Machine-learning estimates for materials that may not exist (not calculations)

formula  symmetry  system  theory  result
Zn2Ga2O5  P-1  at 300 K  ML-r2SCAN+U  k_L (no isotope scattering) 8.1 W/(m·K)
monoclinic Rb4CaNdSbO3  P2_1/m  at a temperature of 300 K  ML-r2SCAN  k_L (no isotope scattering) 0.79 W/(m·K)
triclinic CsLi8Ag2IrO9  P-1  -  ML-r2SCAN  r2SCAN-BTE orientationally averaged lattice thermal conductivity at 300 K in the isotopically pure limit 2.59 W/(m·K)
triclinic CaSi7P10  P1  at a temperature of 300 K  ML-r2SCAN  k_L (no isotope scattering) 2.10 W/(m·K)
monoclinic Y2SiO5 (yttrium oxyorthosilicate)  C2/c  temperature: 300  ML-r2SCAN  r2SCAN-BTE orientationally averaged lattice thermal conductivity at 300 K in the isotopically pure limit 3.5 W/(m·K)
LiGdMnO3  Cc  at 300 K  ML-r2SCAN+U  k_L (no isotope scattering) 4.3 W/(m·K)
Mg5O2Sb8  I4122  temperature: 300  ML-r2SCAN+rVV10  r2SCAN-BTE orientationally averaged lattice thermal conductivity at 300 K in the isotopically pure limit 1.89 W/(m·K)
monoclinic Ge5As6  C2/m  temperature: 300  ML-r2SCAN  r2SCAN-BTE orientationally averaged lattice thermal conductivity at 300 K in the isotopically pure limit 13.6 W/(m·K)